Surrogate-model predictions

Q: What does surrogate r2SCAN+rVV10 give for the YZn (110) [Pm-3m]/YbHg (110) [Pm-3m] interface?
A: The ideal work of separation is 2.3 J m-2.

Task: estimate the surrogate r2SCAN+rVV10 result for Pnnm CrB4(001) on Pmmn RuB2(001).
Answer: ideal work of separation 4.7 J m-2

Q: What does surrogate r2SCAN+rVV10 give for the FePt (001) [P4/mmm]/InSb (110) [F-43m] interface (remark: this method failed a lab check: work of separation)?
A: The ideal work of separation is 2.6 J m-2.

Q: What does surrogate r2SCAN+rVV10 give for the Ti2N (210) [P4_2/mnm]/YP (100) [Fm-3m] interface?
A: The ideal work of separation is 2.2 J m-2.

Task: estimate the surrogate r2SCAN+rVV10 result for P63/mmc Hf3Al3C5(0001) on Pnma LaInO3(100) (remark: this method failed a lab check: work of separation).
Answer: ideal work of separation 3.2 J m-2

Q: What does surrogate r2SCAN+rVV10 give for Fm-3m HfB12(111) on P42/mnm FeGa3(111) (remark: this method failed a lab check: work of separation)?
A: The ideal work of separation is 3 J m-2.

Q: What does surrogate r2SCAN+rVV10 give for P42/mnm RuO2(100) on Cmcm CaAg(001)?
A: The ideal work of separation is 2.8 J m-2.

Task: estimate the surrogate r2SCAN+rVV10 result for Cmcm TiSi2(001) on C2/m HgCdO2(11-1) (remark: this method failed a lab check: work of separation).
Answer: ideal work of separation 2 J m-2

Task: estimate the surrogate r2SCAN+rVV10 result for the TiC (100) [Fm-3m]/TcP3 (100) [Pnma] interface (remark: this method failed a lab check: work of separation).
Answer: ideal work of separation 1.7 J m-2

Task: estimate the surrogate r2SCAN+rVV10 result for the Rb2PbCl6 (111) [Fm-3m]/Pd3P2S8 (0001) [P-3m1] interface.
Answer: ideal work of separation 0.1 J m-2

Q: What does surrogate r2SCAN+rVV10 give for the Nb2C (100) [Pnma]/Ru (10-11) [P6_3/mmc] interface?
A: The ideal work of separation is 4.4 J m-2.

Task: estimate the surrogate r2SCAN+rVV10 result for C2/m TaSb2(20-1) on Imm2 Cu2SnTe3(010).
Answer: ideal work of separation 0.6 J m-2

Q: What does surrogate r2SCAN+rVV10 give for the MgF2 (100) [P4_2/mnm]/Cu3TaS4 (110) [P-43m] interface?
A: The ideal work of separation is 0.4 J m-2.

Q: What does surrogate r2SCAN+rVV10 give for the Nb (100) [Im-3m]/SnO2 (110) [P4_2/mnm] interface (remark: this method failed a lab check: work of separation)?
A: The ideal work of separation is 3.5 J m-2.

Q: What does surrogate r2SCAN+rVV10 give for the CuAl (11-2) [C2/m]/MgPd (110) [Pm-3m] interface?
A: The ideal work of separation is 2.7 J m-2.

Q: What does surrogate r2SCAN+rVV10 give for the InBr (010) [Cmcm]/PbCl2 (100) [Pnma] interface?
A: The ideal work of separation is 0.2 J m-2.

Q: What does surrogate r2SCAN+rVV10 give for the AlGa3N4 (010) [Cm] [wurtzite (11-20)]/K3P (10-10) [P6_3/mmc] interface?
A: The ideal work of separation is 0.8 J m-2.

Q: What does surrogate r2SCAN+rVV10 give for the GeO2 (110) [P4_2/mnm]/CdSe (110) [F-43m] interface?
A: The ideal work of separation is 0.9 J m-2.

Q: What does surrogate r2SCAN+rVV10 give for the YSe (100) [Fm-3m]/CdS (110) [F-43m] interface (remark: this method failed a lab check: work of separation)?
A: The ideal work of separation is 0.9 J m-2.

Task: estimate the surrogate r2SCAN+rVV10 result for the NbBO4 (110) [I4_1/amd]/PrBr3 (11-20) [P6_3/m] interface.
Answer: ideal work of separation 0.2 J m-2

Task: estimate the surrogate r2SCAN+rVV10 result for the SnO2 (100) [P4_2/mnm]/Ag2BaGeS4 (001) [I-42m] interface.
Answer: ideal work of separation 0.8 J m-2

Q: What does surrogate r2SCAN+rVV10 give for the TaN (11-20) [P-62m]/Fe (100) [Im-3m] interface?
A: The ideal work of separation is 3.9 J m-2.

Task: estimate the surrogate r2SCAN+rVV10 result for Na(110) on Al2SiO5(001) (andalusite structure) (remark: this method failed a lab check: a work of adhesion's change between two substrates).
Answer: ideal work of separation 0.9 J m-2

Q: What does surrogate r2SCAN+rVV10 give for the KBr (110) [Fm-3m]/CaZn2P2 (10-11) [P-3m1] interface?
A: The ideal work of separation is 0.4 J m-2.